ML estimates for known or invented materials (not simulated directly).

Within ML-DFT (r2SCAN), Al2BeSiO6 in Pnma, no. 62 is found to have an optical dielectric constant calculated with r2SCAN of 2.98.

Within ML-DFT (r2SCAN), VPrGe3(0001) surface in P63/mmc, no. 194 is found to have a surface energy of 1.28 J/m^2.

Within ML-DFT (r2SCAN), a dilute solid solution of copper in titanium in P6/mmm, no. 191 is found to have a heat of solution with respect to the pure elemental solute of 0.43 eV.

Os on SiGe(110) was studied in ML-r2SCAN with HSE06 band edges (remark: this method failed a lab check), where its n-type Schottky barrier height equals 0.57 eV.

Within ML-r2SCAN+rVV10, amorphous 47.1In2O3·52.9SiO2 (remark: a learned potential made the glass) is found to have an E-modulus of 91 GPa.

Within ML-r2SCAN+rVV10, Ta3AlC2(0001) covered by Co2MnAl(110) (remark: this method failed a lab check) is found to have a work of separation W_sep of 5.08 J/m^2.

amorphous Bi60Ga26Te14 oxide was studied in ML-r2SCAN+rVV10 (remark: a learned potential made the glass), where its ρ equals 7.33 g/cm3.

RuTiCaO6 in C2, no. 5 (T = 300 K) was studied in ML-r2SCAN+U, where its lattice thermal conductivity κ_pure of isotopically pure material equals 3.3 W/(m K).

CaZrO3(010) covered by NaCl(110) was studied in ML-r2SCAN+rVV10 (remark: this method failed a lab check), where its work of separation W_sep equals 0.93 J/m^2.

an Ir(100)/MnTe(0001) stack was studied in ML-r2SCAN+rVV10 with HSE06 band edges (remark: this method failed a lab check), where its n-type Schottky barrier height equals 1.22 eV.

YKTe2(10-14) surface in R-3m, no. 166 was studied in ML-DFT (r2SCAN), where its surface energy equals 0.30 J/m^2.

the Ba0.5Sr0.5Sn0.25Ti0.75O3/NaNbO3 heterojunction grown on BaSnO3(001) was studied in an ML model of a dielectric-dependent hybrid with spin–orbit coupling (remark: this method failed a lab check), where its VBO (first layer relative to the second layer) equals -0.11 eV.

Within ML-hybrid DFT (HSE06), AuLa5Te4 in C2/m, no. 12 is found to have an estimated band gap of 0.00 eV.

Ga3NaAs2Se2(113) surface in P-4m2, no. 115 was studied in an ML model of the study of adsorption in HSE06+D4 (starting from r2SCAN's structures), where its O adsorption energy (HSE06+D4) equals 0.94 eV.

Within ML-DFT (r2SCAN), Zn3La(10-11) surface in R-3m, no. 166 is found to have a surface energy of 1.00 J/m^2.

Within ML-HSE06+D3, SnZn2SiP4 in P-3c1, no. 165 is found to have an estimated band gap of 0.68 eV.

Within ML-hybrid DFT (HSE06), P_Fe in FeSi6P4 in P1, no. 1 (remark: further charges may be stable) is found to have a (+1/0) CTL above the VBM of 1.27 eV.

Hg4BeS5 in Cmcm was studied in ML-r2SCAN, quasi-harmonic to first order, where its direction-averaged linear expansion coefficient αL(300 K) computed with the r2SCAN functional equals 7.2 ppm/K.

Within ML-r2SCAN+rVV10 with HSE06 band edges, Pb(001)/LaAlO3(10−14) is found to have an n-type Schottky barrier height of 1.46 eV.

TiCaSrGeO6 in Pc, no. 7 was studied in ML-hybrid DFT (HSE06), where its estimated band gap equals 4.53 eV.

Within ML-r2SCAN+rVV10, LiNbSeS in P63mc is found to have a CBM effective mass of 0.61 mₑ.

Zr11Sb18 in Pmmm was studied in ML-DFT (r2SCAN), where its E_form equals -0.67 eV/atom.

Within an ML model of a dielectric-dependent hybrid with spin–orbit coupling, Ba0.5Pb0.5HfO3/SrSnO3 on Ca0.5Pb0.5HfO3(001) (remark: this method failed a lab check) is found to have a VBO (first layer relative to the second layer) of 1.14 eV.

V_Mn^{×} in ZnMnSi2 in P21, no. 4 (Mn-rich regime) was studied in ML-DFT (r2SCAN), where its defect formation energy equals 1.69 eV.